Machine-learning estimates, not calculations

Crystal  Functional  Remark  W$_{sep}$ [J/m^2]
P63/mmc LiO(11-20) on Pmc21 AlGaN2(100) [wurtzite (11-20)]  estimated r2SCAN+rVV10  -  1.7
TaRu(101) on a Nb$_2$AlC(10-10) substrate  estimated r2SCAN+rVV10  -  3.6
PdHg(101) on a nickel oxide (100) substrate  estimated r2SCAN+rVV10  this method failed a lab check: work of separation  1.1
lithium(110)/graphite-type carbon(0001)  estimated r2SCAN+rVV10  this method failed its lab check  0.7